Estimates for ideal, clean interfaces

Fm-3m Al (100)/P4/nmm SrHCl (001) by estimated r²SCAN+rVV10 (remark: this method failed a lab check: work of separation) -> work of separation 0.25 J/m²
Fm-3m LaS(100) on I-42m V3S(110) by estimated r²SCAN+rVV10 -> work of separation 1.88 J/m²